Estimates, from a fitted model

ML-estimated band gap [eV]
B4Rb2Se9Si is 2.68
In32Ir6Te21 is 0.47
LaNaO3 is 4.13
K2Zn(SiSe3)2 is 2.89
Sn0.97Y0.03O2 is 3.95
K3NdS9SiSn2 is 2.61
LaRhS3 is 0.90
Ho0.8Y0.2N (Fm-3m) is 1.70
Sn0.45Ca0.55Se is 1.10
K2Sn2IBr5 is 2.38
CuNd1.9Yb0.1O4 (P4/ncc) is 1.74
Cu1.95Zn1.034Cd0.066Sn0.96Se4 is 1.03
Cd7P8Pr2Sr2 is 1.03
Zn0.94Hg0.06GeAs2 is 0.99
K2RbVCl6 is 2.47
CuW0.73Mo0.27O4 (P2/c) is 2.18